Surrogate-model predictions

Within ML-HSE06, Mo interstitial, q = +2 in ZnO (wurtzite) is found to have a long-range migration barrier of 1.3 eV.
Diffusing Ta interstitials in charge state +5 in BeO (P63mc) (wurtzite) was studied in estimated r2SCAN, where its migration enthalpy equals 3.15 eV.
Co on interstitial sites, q = +3 in SiC (4H) was studied in surrogate r2SCAN, where its energy barrier for diffusion (excluding formation) equals 3.02 eV.
Interstitially diffusing N carrying total charge -1 in zinc-blende InP was studied in ML-r2SCAN, where its migration barrier equals 1.59 eV.
Within estimated r2SCAN, Mo(i) [+1] in GeO2 (P42/mnm) (rutile) is found to have an activation energy for migration of 1.48 eV.
Within ML-predicted r2SCAN, Si_int in charge state +2 in monoclinic ZrO2 is found to have an activation energy for migration of 2.48 eV.
Nb atom at an interstitial site in the +5 charge state in ZnSe (zinc-blende) was studied in surrogate HSE06, where its hopping barrier for long-range diffusion equals 2.11 eV.
Within surrogate r2SCAN, the -3 state of B-site Y with an adjacent B vacancy in BN (zinc-blende) is found to have an activation energy for migration of 3.8 eV.
Mg_i with charge +2 in zinc-blende ZnTe was studied in ML-predicted r2SCAN, where its migration enthalpy equals 0.75 eV.
Within ML-r2SCAN, interstitial Mn [+3] in BAs (F-43m) (zinc-blende) is found to have a migration barrier of 2.09 eV.
Within ML-estimated r2SCAN, diffusing Ge interstitials in charge state +1 in bulk 2H-WS2 is found to have a migration barrier of 1.24 eV.
Within estimated HSE06, diffusing I interstitials in the -1 charge state in rutile TiO2 is found to have a migration enthalpy of 1.34 eV.